Estimates for ideal, clean interfaces

a tantalum diantimonide (001) [C2/m]/SrMg(110) [Pm-3m] junction was studied in ML-estimated r²SCAN+rVV10, where its work of separation equals 1.99 J m⁻². a trititanium aluminide (10-10) [P6<sub>3</sub>/mmc]/LiTl(110) [Pm-3m] junction was studied in ML-estimated r²SCAN+rVV10, where its work of separation equals 2.19 J m⁻². a zinc oxide (11-20) [P6<sub>3</sub>mc]/indium tantalate (110) [P2/c] junction was studied in ML-estimated r²SCAN+rVV10, where its work of separation equals 1.12 J m⁻². Within ML-estimated r²SCAN+rVV10, a rhodium(111) coating on Ca-terminated calcium zirconate (010) (orthorhombic perovskite type) (remark: this method failed a lab check: a work of adhesion's change between two substrates) is found to have a work of separation of 1.36 J m⁻². Mg(0001) on C(001) (diamond structure) was studied in ML-estimated r²SCAN+rVV10 (remark: this method failed its lab check), where its work of separation equals 2.37 J m⁻². Within ML-estimated r²SCAN+rVV10, Pm-3n Mo3Ge(100) on P63/mmc Ti2AlN(0001) is found to have a work of separation of 4.9 J m⁻². an Y<sub>2</sub>BiO<sub>2</sub>(001) [I4/mmm]/strontium titanate (100) [Pm-3m] junction was studied in ML-estimated r²SCAN+rVV10 (remark: this method failed a lab check: work of separation), where its work of separation equals 2.88 J m⁻². Fddd TiSi2(111) on P6/mmm LaGa2(0001) was studied in ML-estimated r²SCAN+rVV10, where its work of separation equals 2.6 J m⁻². Within ML-estimated r²SCAN+rVV10, a Cu<sub>2</sub>SnTe<sub>3</sub>(101) [Imm2]/aluminum phosphide (111)A [F-43m] junction (remark: this method failed a lab check: work of separation) is found to have a work of separation of 1.18 J m⁻². Within ML-estimated r²SCAN+rVV10, a magnesium titanate (0001) [R-3]/aluminum antimonide (111)A [F-43m] junction is found to have a work of separation of 1.21 J m⁻². Within ML-estimated r²SCAN+rVV10, Fddd TiGe2(111) on P-6m2 TaN(11-20) is found to have a work of separation of 2.73 J m⁻². Within ML-estimated r²SCAN+rVV10, a Ta<sub>4</sub>N<sub>5</sub>(001) [I4/m]/lithium hydroxide (001) [P4/nmm] junction (remark: this method failed a lab check: work of separation) is found to have a work of separation of 0.97 J m⁻². P63/mmc Ru(0001) on Im-3 IrSb3(110) was studied in ML-estimated r²SCAN+rVV10 (remark: this method failed a lab check: work of separation), where its work of separation equals 2.68 J m⁻². a neodymium monotelluride (100) [Fm-3m]/lead titanate (100) [Pm-3m] junction was studied in ML-estimated r²SCAN+rVV10 (remark: this method failed a lab check: work of separation), where its work of separation equals 1.31 J m⁻². a scandium monosilicide (010) [Cmcm]/Hf<sub>2</sub>N<sub>2</sub>S(0001) [P-3m1] junction was studied in ML-estimated r²SCAN+rVV10 (remark: this method failed a lab check: work of separation), where its work of separation equals 1.55 J m⁻². Within ML-estimated r²SCAN+rVV10, a lanthanum bismuthide (100) [Fm-3m]/Ag<sub>3</sub>Sn(001) [Pmmn] junction is found to have a work of separation of 1.19 J m⁻².